Values estimated by a neural network for real and hypothetical materials (not first-principles results):

With ML-r2SCAN+rVV10, we obtain for Sc4GaTeSe2 in P2/m an interband ε_2 at 2 eV of 10.5.